Calculated results with some random noise added

Crystal	Space group	Case	Method	Remark	Result
rhombohedral LaAlO3	R-3c	F on O's site next to Mg on Al's site	approximate HSE06 hybrid DFT	-	binding energy (isolated defects minus complex) for F$_\text{O}^{+1}$ + Mg$_\text{Al}^{+1}$ ⇌ (F$_\text{O}$–Mg$_\text{Al}$)$^{+2}$ 0.32 eV
β-Ga$_2$O$_3$	C2/m	defect pair of a substitutional Li impurity at the Ga site and a substitutional Li impurity at the Ga site	approximate HSE06 hybrid DFT	Li_Ga–Li_Ga(-4) may not be converged	ε(−3/−4) − E$_v$ 3.13 eV
4H-SiC	P6$_3$mc	defect pair of a C vacancy defect and a substitutional B impurity at the Si site	approximate HSE06 hybrid DFT	-	binding energy (isolated defects minus complex) for E$_F$ at the VBM 2.28 eV
diamond-cubic Ge	Fd$\bar{3}$m	defect pair of interstitial H and a substitutional Si atom	approximate HSE06 hybrid DFT	-	binding energy (isolated defects minus complex) for E$_F$ at the VBM 0.28 eV
2H-AlN	-	defect pair of a substitutional Zr impurity at the Al site and a substitutional S impurity at the N site	approximate HSE06 hybrid DFT	-	ε(0/−1) − E$_v$ 5.48 eV
zinc-blende InP	-	vanadium hopping between interstitial positions, charge state +2, unpaired electrons: 3	approximate r2SCAN meta-GGA	-	migration energy (E$_m$) for three-dimensional transport 0.7 eV
wurtzite GaN	-	defect pair of a Ga self-interstitial and a substitutional Al impurity at the Ga site	approximate HSE06 hybrid DFT	Al_Ga–Ga_i(+3) has rearranged away from the named sites	binding energy (isolated defects minus complex) for Al$_\text{Ga}^{0}$ + Ga$_\text{i}^{+3}$ ⇌ (Al$_\text{Ga}$–Ga$_\text{i}$)$^{+3}$ 0.88 eV
θ-Al$_2$O$_3$	-	defect pair of a substitutional Hf impurity at the Al site and a substitutional F impurity at the O site	approximate HSE06 hybrid DFT	-	binding energy (isolated defects minus complex) for F$_\text{O}^{-1}$ + Hf$_\text{Al}^{-1}$ ⇌ (F$_\text{O}$–Hf$_\text{Al}$)$^{-2}$ 1.89 eV
baddeleyite-type HfO$_2$	-	defect pair of interstitial Cu and a substitutional N impurity at the O site	approximate HSE06 hybrid DFT	-	ε(+2/+1) − E$_v$ 1.51 eV
zinc-blende AlAs	-	W hopping between interstitial positions, charge state 0	approximate r2SCAN meta-GGA	At the highest saddle the closed shell isn't the lowest electronic state; If the spin changes on the way, to 2 unpaired electrons, the barrier in r2SCAN could be as low as 2.65 eV	migration energy (E$_m$) for three-dimensional transport 2.88 eV
rutile GeO$_2$	-	defect pair of a substitutional N impurity at the O site and a substitutional N impurity at the O site	approximate HSE06 hybrid DFT	-	binding energy (isolated defects minus complex) for N$_\text{O}^{-1}$ + N$_\text{O}^{0}$ ⇌ (N$_\text{O}$–N$_\text{O}$)$^{-1}$ 0.03 eV
bixbyite In$_2$O$_3$	Ia$\bar{3}$	defect pair of a substitutional Sn impurity at the In site and a substitutional Sn impurity at the In site	approximate HSE06 hybrid DFT	-	binding energy (isolated defects minus complex) for neutral pair from neutral constituents -0.61 eV
monoclinic InGaZnO$_4$	P2/m	defect pair of a substitutional Sn impurity at the Ga site and a substitutional Li impurity at the Zn site, chemically ordered alloy	approximate HSE06 hybrid DFT	-	ε(+2/+1) − E$_v$ 0.23 eV
zircon-type ZrSiO$_4$	-	As hopping between interstitial positions, charge state +3	approximate r2SCAN meta-GGA	-	migration energy along [0 0 1] 1.6 eV
2H-WSe$_2$	P6$_3$/mmc	defect pair of a W vacancy defect and a substitutional N impurity at the Se site	approximate HSE06 hybrid DFT	-	binding energy (isolated defects minus complex) for N$_\text{Se}^{-1}$ + v$_\text{W}^{0}$ ⇌ (N$_\text{Se}$–v$_\text{W}$)$^{-1}$ -0.23 eV
GaAs	F-43m	S migration by the vacancy mechanism, zinc-blende, on As's site, paired with a vacancy of As, charge +2	approximate HSE06 hybrid DFT	The guest and the vacancy have formal charges of one sign, so they may repel, and be kept together only by the definition	migration energy (E$_m$) for three-dimensional transport 2.4 eV
hexagonal La$_2$O$_3$	-	defect pair of a substitutional Sr impurity at the La site and a substitutional Hf impurity at the La site	approximate HSE06 hybrid DFT	a level of Hf_La(0) may be missing	binding energy (isolated defects minus complex) for Hf$_\text{La}^{0}$ + Sr$_\text{La}^{-1}$ ⇌ (Hf$_\text{La}$–Sr$_\text{La}$)$^{-1}$ 0.44 eV
monoclinic ZrO$_2$	-	defect pair of a substitutional Sr impurity at the Zr site and a substitutional Si impurity at the Zr site	approximate HSE06 hybrid DFT	-	binding energy (isolated defects minus complex) for Si$_\text{Zr}^{0}$ + Sr$_\text{Zr}^{-2}$ ⇌ (Si$_\text{Zr}$–Sr$_\text{Zr}$)$^{-2}$ 0.65 eV
zinc-blende ZnTe	-	Hf hopping between interstitial positions, charge state +1, unpaired electrons: 3	approximate r2SCAN meta-GGA	The search reached its limit of time before it had tried every likely hop, so a lower path is likelier than usual; If the spin changes on the way, to 1 unpaired electrons, the barrier in r2SCAN could be as low as 0.99 eV	migration energy (E$_m$) for three-dimensional transport 1.69 eV
α-quartz SiO$_2$	P3$_2$21	defect pair of an O vacancy defect and a substitutional Sn impurity at the Si site	approximate HSE06 hybrid DFT	Sn_Si–v_O(+2) may not be converged	binding energy (isolated defects minus complex) for Sn$_\text{Si}^{0}$ + v$_\text{O}^{+2}$ ⇌ (Sn$_\text{Si}$–v$_\text{O}$)$^{+2}$ 0.98 eV
cubic Cu$_2$O	Pn$\bar{3}$m	defect pair of interstitial H and interstitial H	approximate HSE06 hybrid DFT	-	binding energy (isolated defects minus complex) for neutral pair from neutral constituents 1.04 eV
cubic diamond (C)	-	substitutional Be atom	approximate HSE06 hybrid DFT	-	ε(−1/−2) − E$_v$ 2.27 eV
diamond-cubic Si	-	Ag hopping between interstitial positions, charge state +1	approximate r2SCAN meta-GGA	-	migration energy (E$_m$) for three-dimensional transport 0.29 eV
zircon-type HfSiO$_4$	-	defect pair of a Hf vacancy defect and a Si-on-Hf antisite defect	approximate HSE06 hybrid DFT	the host may rearrange around Si_Hf–v_Hf(+1)	ε(+1/0) − E$_v$ 0.85 eV